Estimates, from a fitted model

As a reference point, Fe5BaKO9 (P21/c) has an ML-estimated energy gap of 2.58 electron volts.
As a reference point, Li0.05Ag5.95PS5Cl has an ML-estimated energy gap of 1.87 electron volts.
As a reference point, WK2O3 has an ML-estimated energy gap of 3.17 electron volts.
As a reference point, Ta2Rb4S11 has an ML-estimated energy gap of 2.61 electron volts.